{"compound": "orthorhombic Li₂FePd₃", "space_group": "Cmmm, no. 65", "system": "neutral Fe vacancy defect, μ_Fe at the Fe-rich limit", "method": "ML-r²SCAN", "formation energy E_f [eV]": 1.24}